Machine-learning estimates, not calculations

At the ML-predicted HSE06 level, a selenium atom occupying an oxygen lattice site adjacent to a nitrogen atom occupying an oxygen lattice site in monoclinic hafnium(IV) oxide (P2₁/c, #14) shows a binding energy (positive if they attract) (N_O(-1) + Se_O(0) → N_O–Se_O(-1)) of 0.14 eV. At the ML-estimated HSE06 level, diffusion of interstitial rhenium in 4H-carborundum (q = +1) shows a migration barrier of 3.02 eV.